Surrogate-model predictions

zinc-blende GaAs (F-43m), nearest-neighbour pair of B on the Ga sublattice and Cl substituting for As | ML-estimated HSE06 (remark: shallow levels aren't counted) | thermodynamic +2/0 level above the valence band: 0.87 eV